Predictions of a model fitted to DFT for known or invented materials.

ML-r2SCAN+rVV10 gives a neutral vacancy on the Sb sublattice in BaMn₄V₂SiSb₄ (No. 12) (Sb-rich chemical potentials) a defect formation energy of 2.41 eV. ML-DFT-r2SCAN gives a neutral vacancy on the O sublattice in NaBa₄SiO₄ (No. 82) (O-rich chemical potentials) a defect formation energy of 6.25 eV.